Machine-learning estimates, not calculations

- monoclinic ZrO<sub>2</sub> (space group P2<sub>1</sub>/c), S<sub>O</sub>–Ta<sub>Zr</sub>: surrogate DFT-HSE06 E<sub>bind</sub> (isolated defects minus complex) for (S<sub>O</sub>-Ta<sub>Zr</sub>)<sup>+7</sup> formed from S<sub>O</sub><sup>+6</sup> + Ta<sub>Zr</sub><sup>+1</sup> -1 eV
- monoclinic HfO<sub>2</sub> (space group P2<sub>1</sub>/c), S<sub>O</sub>–Y<sub>Hf</sub>: ML-estimated DFT-HSE06 E<sub>bind</sub> (isolated defects minus complex) for (S<sub>O</sub>-Y<sub>Hf</sub>)<sup>+3</sup> formed from S<sub>O</sub><sup>+4</sup> + Y<sub>Hf</sub><sup>-1</sup> 1.22 eV
- cubic GaAs, Se<sub>As</sub>–C<sub>i</sub>: ML-estimated DFT-HSE06 E<sub>bind</sub> (isolated defects minus complex) for Fermi level at the conduction band minimum 0.78 eV
- diamond-cubic Ge (space group Fd-3m), C on Ge's site next to Te on Ge's site: estimated DFT-HSE06 E<sub>bind</sub> (isolated defects minus complex) for (C<sub>Ge</sub>-Te<sub>Ge</sub>)<sup>+2</sup> formed from C<sub>Ge</sub><sup>0</sup> + Te<sub>Ge</sub><sup>+2</sup> -0.21 eV
- ordered Hf<sub>0.5</sub>Zr<sub>0.5</sub>O<sub>2</sub> (space group Pc), Fe<sub>Hf</sub>–Zn<sub>Zr</sub>, ordered arrangement of the alloy atoms: ML-estimated DFT-HSE06 E<sub>bind</sub> (isolated defects minus complex) for (Fe<sub>Hf</sub>-Zn<sub>Zr</sub>)<sup>-3</sup> formed from Fe<sub>Hf</sub><sup>-1</sup> + Zn<sub>Zr</sub><sup>-2</sup> -0.1 eV
- cubic Sc2O3 (space group Ia-3), Fe on Sc's site next to Ga on Sc's site: surrogate DFT-HSE06 E<sub>bind</sub> (isolated defects minus complex) for (Fe<sub>Sc</sub>-Ga<sub>Sc</sub>)<sup>-1</sup> formed from Fe<sub>Sc</sub><sup>-1</sup> + Ga<sub>Sc</sub><sup>0</sup> 0.13 eV
- rhombohedral perovskite LaAlO<sub>3</sub>, Al<sub>La</sub>–Cu<sub>Al</sub>: ML-DFT-HSE06 E<sub>bind</sub> (isolated defects minus complex) for (Al<sub>La</sub>-Cu<sub>Al</sub>)<sup>-1</sup> formed from Al<sub>La</sub><sup>0</sup> + Cu<sub>Al</sub><sup>-1</sup> 0.46 eV
- wurtzite ZnO, C<sub>O</sub>–Zn<sub>i</sub>: ML-DFT-HSE06 E<sub>bind</sub> (isolated defects minus complex) for (C<sub>O</sub>-Zn<sub>i</sub>)<sup>0</sup> formed from C<sub>O</sub><sup>-1</sup> + Zn<sub>i</sub><sup>+2</sup> + e⁻ 2.17 eV
- c-In<sub>2</sub>O<sub>3</sub>, C<sub>In</sub>–Zr<sub>In</sub>: ML-estimated DFT-HSE06 E<sub>bind</sub> (isolated defects minus complex) for Fermi level at the host's own trapped hole's level -0.1 eV
- alpha-quartz SiO<sub>2</sub>, As<sub>Si</sub>–Sc<sub>Si</sub>: surrogate DFT-HSE06 E<sub>bind</sub> (isolated defects minus complex) for Fermi level in the middle of the gap 1.41 eV
- zinc-blende InP, As<sub>In</sub>–Se<sub>P</sub>: ML-DFT-HSE06 E<sub>bind</sub> (isolated defects minus complex) for (As<sub>In</sub>-Se<sub>P</sub>)<sup>+2</sup> formed from As<sub>In</sub><sup>+1</sup> + Se<sub>P</sub><sup>+1</sup> -0.3 eV
- 2H-WSe2 (space group P63/mmc), Sc on W's site next to Te on Se's site: estimated DFT-HSE06 E<sub>bind</sub> (isolated defects minus complex) for Fermi level at the valence band maximum 0.42 eV
- wurtzite GaN, Ga<sub>i</sub>–H<sub>i</sub>: ML-DFT-HSE06 E<sub>bind</sub> (isolated defects minus complex) for (Ga<sub>i</sub>-H<sub>i</sub>)<sup>+2</sup> formed from Ga<sub>i</sub><sup>+1</sup> + H<sub>i</sub><sup>+1</sup> 1.2 eV
- anatase (TiO<sub>2</sub>), Ge<sub>Ti</sub>–Mn<sub>Ti</sub>: estimated DFT-HSE06 E<sub>bind</sub> (isolated defects minus complex) for (Ge<sub>Ti</sub>-Mn<sub>Ti</sub>)<sup>-1</sup> formed from Ge<sub>Ti</sub><sup>0</sup> + Mn<sub>Ti</sub><sup>-1</sup> 0.03 eV
- hexagonal BN, Al on B's site next to Zn on B's site: estimated DFT-HSE06 E<sub>bind</sub> (isolated defects minus complex) for (Al<sub>B</sub>-Zn<sub>B</sub>)<sup>0</sup> formed from Al<sub>B</sub><sup>0</sup> + Zn<sub>B</sub><sup>0</sup> 0.33 eV
- sphalerite-type CdTe, C<sub>Te</sub>–V<sub>Te</sub>: ML-estimated DFT-HSE06 E<sub>bind</sub> (isolated defects minus complex) for (C<sub>Te</sub>-V<sub>Te</sub>)<sup>+2</sup> formed from C<sub>Te</sub><sup>0</sup> + V<sub>Te</sub><sup>+2</sup> 0.45 eV